{"compound": "RhSn2 on AlGaN2(0001)", "method": "ML-r2SCAN", "specific interface energy γi [J/m2]": 1.61}
{"compound": "TiAl on Si(110), with Sb segregated at the interface", "method": "ML-r2SCAN", "specific interface energy γi [J/m2]": 0.57}
{"compound": "Ir2Si on GaP(110)", "method": "ML-r2SCAN", "specific interface energy γi [J/m2]": 0.72}
{"compound": "Hf2Au on diamond(111)", "method": "ML-r2SCAN", "specific interface energy γi [J/m2]": 2.44}
{"compound": "Hf3Ge2 on Si(001), with Hf segregated at the interface", "method": "ML-r2SCAN", "specific interface energy γi [J/m2]": 0.52}
{"compound": "RhGa on AlGaN2(000-1)", "method": "ML-r2SCAN", "specific interface energy γi [J/m2]": 2.24}
{"compound": "Au on Ga2AsSb(110)", "method": "ML-r2SCAN", "specific interface energy γi [J/m2]": 0.36}
{"compound": "VNi2 on GaSb(001)", "method": "ML-r2SCAN", "specific interface energy γi [J/m2]": 0.83}
{"compound": "PtIn2 on Si(110), with Au segregated at the interface", "method": "ML-r2SCAN", "specific interface energy γi [J/m2]": 0.82}
{"compound": "ScNi2Ga on GaAs(001)", "method": "ML-r2SCAN", "specific interface energy γi [J/m2]": 0.20}
{"compound": "TiRu on BP(001)", "method": "ML-r2SCAN", "specific interface energy γi [J/m2]": 1.44}
{"compound": "Ti3Pd5 on Ge(001)", "method": "ML-r2SCAN", "specific interface energy γi [J/m2]": 0.26}
{"compound": "V2Ga5 on InGaAs2(110)", "method": "ML-r2SCAN", "specific interface energy γi [J/m2]": 1.03}
{"compound": "YAu on 3C-SiC(001)", "method": "ML-r2SCAN", "specific interface energy γi [J/m2]": 1.61}
{"compound": "ZrGa on CdS(10-10)", "method": "ML-r2SCAN", "specific interface energy γi [J/m2]": -0.61}
{"compound": "LaPt5 on Ge(110)", "method": "ML-r2SCAN", "specific interface energy γi [J/m2]": 0.05}